Rough figures, taken from calculations and perturbed at random

approximate DFT-HSE06 predicts that S on N's site next to interstitial H in wurtzite GaN (space group P63mc) has a transition level above valence band (+2/0) of 1.88 eV. approximate DFT-HSE06 gives O vacancy in HfO2 (space group Pca21) a transition level below conduction band (0/-1) of 0.63 eV. approximate DFT-HSE06 predicts that the N_{O}-C_{O} associate in HZO (space group Pc) (ordered arrangement of the alloy atoms) (remark: a level of C_O–N_O may be missing) has a binding energy (positive if they attract) (between neutral defects) of 2.52 eV. approximate DFT-HSE06 gives the Sb_{Si}-Pt_{Si} associate in silicon a binding energy (positive if they attract) (Pt_Si(0) + Sb_Si(+1) → Pt_Si–Sb_Si(+1)) of 0.36 eV. approximate DFT-HSE06 predicts that the v_{C}-N_{C} associate in 3C-silicon carbide (space group F-43m) has a binding energy (positive if they attract) (N_C(+1) + v_C(0) + e⁻ → N_C–v_C(0)) of 0.25 eV. approximate DFT-HSE06 predicts that the Zr_{Al}-Ge_{Al} associate in α-alumina has a binding energy (positive if they attract) (Fermi level at the valence band's top) of -0.22 eV. approximate DFT-HSE06 predicts that Cl on Te's site next to Na on Cd's site in zinc-blende CdTe (space group F-43m) has a binding energy (positive if they attract) (Cl_Te(+1) + Na_Cd(-1) → Cl_Te–Na_Cd(0)) of 1.03 eV. approximate DFT-HSE06 predicts that the P_{Ge}-P_{Ge} associate in alpha-quartz germanium dioxide (space group P3121) has a binding energy (positive if they attract) (P_Ge(+1) + P_Ge(+1) → P_Ge–P_Ge(+2)) of -1.37 eV.